Compound  Functional  Electron injection barrier [eV]
TiAl (101)/KBr (110) (rock salt type)  ML-r²SCAN+rVV10 with HSE06 band edges  1.38